{"formula": "Hg0.3125Mg0.6875Se/In0.25Al0.75As0.1875Sb0.8125, (110) orientation, at the in-plane lattice constant of InP", "xc": "ML-HSE06+SOC", "remark": "this method failed a lab check", "conduction band offset (second layer relative to the first layer) [eV]": 0.66}
{"formula": "In0.3125Al0.375Ga0.3125As0.25Sb0.75/In0.125Al0.5Ga0.375As0.25Sb0.75 on AlAs0.25Sb0.75(001)", "xc": "ML-HSE06+SOC", "remark": "this method failed a lab check", "conduction band offset (second layer relative to the first layer) [eV]": 0.19}
{"formula": "In0.125Ga0.875P/InP, (001) orientation, at the in-plane lattice constant of InP", "xc": "ML-HSE06+SOC", "remark": "this method failed a lab check", "conduction band offset (second layer relative to the first layer) [eV]": -0.11}
{"formula": "In0.125Ga0.875As/Al0.25Ga0.75As0.8125Sb0.1875, (001) orientation, at the in-plane lattice constant of GaAs", "xc": "ML-HSE06+SOC", "remark": "this method failed a lab check", "conduction band offset (second layer relative to the first layer) [eV]": 0.37}
{"formula": "GaAs0.4375Sb0.5625/In0.25Al0.75Sb, (001) orientation, at the in-plane lattice constant of In0.475Al0.525As", "xc": "ML-HSE06+SOC", "remark": "this method failed a lab check", "conduction band offset (second layer relative to the first layer) [eV]": 0.25}
{"formula": "AlP/AlAs0.4375P0.5625, (001) orientation, at the in-plane lattice constant of GaP", "xc": "ML-HSE06+SOC", "remark": "this method failed a lab check", "conduction band offset (second layer relative to the first layer) [eV]": 0.04}
{"formula": "Zn0.125Mg0.875S0.8125Te0.1875/Al0.6875Ga0.3125As, (001) orientation, at the in-plane lattice constant of Hg0.3125Cd0.6875S", "xc": "ML-HSE06+SOC", "remark": "this method failed a lab check", "conduction band offset (second layer relative to the first layer) [eV]": -0.14}
{"formula": "In0.5625Ga0.4375As0.0625Sb0.9375/Al0.5625Ga0.4375Sb, (001) orientation, at the in-plane lattice constant of In0.125Al0.875Sb", "xc": "ML-HSE06+SOC", "remark": "this method failed a lab check", "conduction band offset (second layer relative to the first layer) [eV]": 0.65}
{"formula": "InAs/Al0.875Ga0.125As0.75Sb0.25, (110) orientation, at the in-plane lattice constant of GaAs", "xc": "ML-HSE06+SOC", "remark": "this method failed a lab check", "conduction band offset (second layer relative to the first layer) [eV]": 0.65}
{"formula": "Al0.375Ga0.625P/Al0.5Ga0.5As0.125P0.875, (110) orientation, at the in-plane lattice constant of Ge", "xc": "ML-HSE06+SOC", "remark": "this method failed a lab check", "conduction band offset (second layer relative to the first layer) [eV]": 0.01}
{"formula": "Ge/In0.5Ga0.5P0.3125Sb0.6875, (001) orientation, at the in-plane lattice constant of GaSb", "xc": "ML-HSE06+SOC", "remark": "this method failed a lab check", "conduction band offset (second layer relative to the first layer) [eV]": 0.51}
{"formula": "In0.625Al0.375P0.375Sb0.625/In0.125Ga0.875As0.0625Sb0.9375, (001) orientation, at the in-plane lattice constant of InP", "xc": "ML-HSE06+SOC", "remark": "this method failed a lab check", "conduction band offset (second layer relative to the first layer) [eV]": -0.04}
{"formula": "In0.125Ga0.875As/Zn0.4375Cd0.5625Se, (110) orientation, at the in-plane lattice constant of GaAs", "xc": "ML-HSE06+SOC", "remark": "this method failed a lab check", "conduction band offset (second layer relative to the first layer) [eV]": -0.20}
{"formula": "In0.6875Ga0.3125P/In0.3125Ga0.6875As, (110) orientation, at the in-plane lattice constant of InP", "xc": "ML-HSE06+SOC", "remark": "this method failed a lab check", "conduction band offset (second layer relative to the first layer) [eV]": -0.29}
{"formula": "In0.125Ga0.875As0.1875Sb0.8125/In0.5625Al0.125Ga0.3125As0.5Sb0.5, (001) orientation, at the in-plane lattice constant of InP", "xc": "ML-HSE06+SOC", "remark": "this method failed a lab check", "conduction band offset (second layer relative to the first layer) [eV]": -0.25}
{"formula": "Hg0.3125Zn0.6875S0.3125Se0.6875/GaAs, (001) orientation, at the in-plane lattice constant of In0.125Ga0.875As", "xc": "ML-HSE06+SOC", "remark": "this method failed a lab check", "conduction band offset (second layer relative to the first layer) [eV]": 0.42}
{"formula": "In0.125Ga0.875As0.6875P0.3125/Al0.4375Ga0.5625As, (110) orientation, at the in-plane lattice constant of Al0.9375Ga0.0625P", "xc": "ML-HSE06+SOC", "remark": "this method failed a lab check", "conduction band offset (second layer relative to the first layer) [eV]": -0.06}
{"formula": "Hg0.5625Mg0.4375Se/In0.1875Ga0.8125Sb, (110) orientation, at the in-plane lattice constant of InAs", "xc": "ML-HSE06+SOC", "remark": "this method failed a lab check", "conduction band offset (second layer relative to the first layer) [eV]": 0.75}
{"formula": "Si0.71875Ge0.28125/Si0.9375Sn0.0625 on Si0.84375Ge0.15625(001)", "xc": "ML-HSE06+SOC", "remark": "this method failed a lab check", "conduction band offset (second layer relative to the first layer) [eV]": -0.11}
{"formula": "GaN/In0.125Al0.5Ga0.375N on AlN(0001)", "xc": "ML-HSE06+SOC", "remark": "this method failed a lab check", "conduction band offset (second layer relative to the first layer) [eV]": 0.11}
{"formula": "Al0.125Ga0.875As/Al0.5Ga0.5As0.75P0.25 on GaAs(110)", "xc": "ML-HSE06+SOC", "remark": "this method failed a lab check", "conduction band offset (second layer relative to the first layer) [eV]": 0.20}
{"formula": "In0.6875Al0.3125As0.5625Sb0.4375/AlSb, (001) orientation, at the in-plane lattice constant of GaSb", "xc": "ML-HSE06+SOC", "remark": "this method failed a lab check", "conduction band offset (second layer relative to the first layer) [eV]": 0.79}
{"formula": "Zn0.9375Mg0.0625Se/Al0.4375Ga0.5625As, (001) orientation, at the in-plane lattice constant of InP", "xc": "ML-HSE06+SOC", "remark": "this method failed a lab check", "conduction band offset (second layer relative to the first layer) [eV]": 0.13}
{"formula": "Al0.875Ga0.125As0.9375P0.0625/Al0.9375Ga0.0625As0.75Sb0.25, (001) orientation, at the in-plane lattice constant of GaAs", "xc": "ML-HSE06+SOC", "remark": "this method failed a lab check", "conduction band offset (second layer relative to the first layer) [eV]": -0.07}
{"formula": "In0.125Ga0.875As0.8125P0.1875/In0.125Al0.875Sb, (001) orientation, at the in-plane lattice constant of GaAs", "xc": "ML-HSE06+SOC", "remark": "this method failed a lab check", "conduction band offset (second layer relative to the first layer) [eV]": 0.02}
{"formula": "GaAs0.4375Sb0.5625/In0.75Al0.25As0.75P0.25, (001) orientation, at the in-plane lattice constant of InAs", "xc": "ML-HSE06+SOC", "remark": "this method failed a lab check", "conduction band offset (second layer relative to the first layer) [eV]": -0.06}
{"formula": "InAs/InAs0.5P0.25Sb0.25 on GaSb(001)", "xc": "ML-HSE06+SOC", "remark": "this method failed a lab check", "conduction band offset (second layer relative to the first layer) [eV]": 0.17}
{"formula": "Si/In0.0625Al0.9375P, (110) orientation, at the in-plane lattice constant of InP", "xc": "ML-HSE06+SOC", "remark": "this method failed a lab check", "conduction band offset (second layer relative to the first layer) [eV]": 0.36}
{"formula": "GaAs0.6875P0.3125/In0.3125Ga0.6875As0.25P0.75, (001) orientation, at the in-plane lattice constant of GaAs", "xc": "ML-HSE06+SOC", "remark": "this method failed a lab check", "conduction band offset (second layer relative to the first layer) [eV]": -0.04}
{"formula": "AlAs/InP on GaAs(110)", "xc": "ML-HSE06+SOC", "remark": "this method failed a lab check", "conduction band offset (second layer relative to the first layer) [eV]": -0.25}
{"formula": "Si0.375Ge0.59375Sn0.03125/Cd0.5625Mg0.4375S, (001) orientation, at the in-plane lattice constant of InP", "xc": "ML-HSE06+SOC", "remark": "this method failed a lab check", "conduction band offset (second layer relative to the first layer) [eV]": 0.17}
{"formula": "InAs0.875Sb0.125/Al0.3125Ga0.6875Sb, (001) orientation, at the in-plane lattice constant of In0.5Al0.5As0.5P0.5", "xc": "ML-HSE06+SOC", "remark": "this method failed a lab check", "conduction band offset (second layer relative to the first layer) [eV]": 0.90}